# Learned estimates of DFT results for possibly hypothetical materials (not simulated directly)

ML-HSE06 + SOC run on Ga₀.₈₁₂₅In₀.₁₈₇₅P/Ga₀.₅₆₂₅Al₀.₄₃₇₅As heterojunction, (001) orientation, at the in-plane lattice constant of GaAs (remark: this method failed a lab check) finished: conduction-band edge of Al₀.₄₃₇₅Ga₀.₅₆₂₅As above that of In₀.₁₈₇₅Ga₀.₈₁₂₅P = 0.2 eV
ML-r²SCAN run on IrZn₃ (Pm3̄m, no. 221) finished: ωp = 6.6 eV
ML-r²SCAN+rVV10 run on Mn₃Zn₂SiNi₆ (112) (I4̄m2, no. 119) finished: surface energy γ = 2.2 J/m2
ML-HSE06 + SOC run on Ge/In0.25Ga0.75As0.1875P0.8125 on GaAs(110) (remark: this method failed a lab check) finished: valence-band edge of Ge above that of In₀.₂₅Ga₀.₇₅As₀.₁₈₇₅P₀.₈₁₂₅ = 0.9 eV